Nb4ZnC2Sb (Cmmm) | ML-DFT-r2SCAN | compression modulus: 181 GPa
Cu2SeO5 (Cmce) | ML-r2SCAN+U | compression modulus: 104 GPa
CrMn4C3 (Cmcm) | ML-DFT-r2SCAN | compression modulus: 167 GPa
Ta2(TeS3)2(TeS4) (P-1) | ML-r2SCAN+U | compression modulus: 16 GPa